However they are worded, all statements below give machine-learned estimates of the named method's results, not calculations or measurements. Some random noise has been added.

The ML-predicted hybrid DFT (HSE06) number for the binding energy of the complex (isolated defects minus complex) for neutral defects of the germanium-copper pair ($\mathrm{Ge_{Si}}$–$\mathrm{Cu_{i}}$) in quartz (silica) (P3$_2$21) is 1.0 eV.
The best-site segregation energy for one Nb atom in an interstitial position sitting between the Nb0.9Ti0.1O2.45 film and the SiGe(100) surface (remark: an idealized interface; a learned potential made the glass), according to ML-predicted DFT (r2SCAN), is -2.7 eV.
The best-site segregation energy (interface minus semiconductor interior) obtained with ML-predicted DFT (r2SCAN) for one Al atom in place of a host Ge atom at the interface between YGe and Ge(100) (remark: an idealized interface) is -0.8 eV.
For reference, the ML-predicted hybrid DFT (HSE06) E_bind for neutral defects (isolated defects minus complex) for a Nb-for-W substitution complexed with a Si-for-W substitution (Nb_W–Si_W) in 2H-tungsten diselenide is 0.0 eV.
Note on the TiAl2 (relaxed from COD 1528043)/Si(111) interface with Sb substituting for Si (remark: an idealized interface): interfacial segregation energy (energy at the preferred interface site, taking the semiconductor interior as zero) with ML-predicted DFT (r2SCAN) is -0.5 eV.
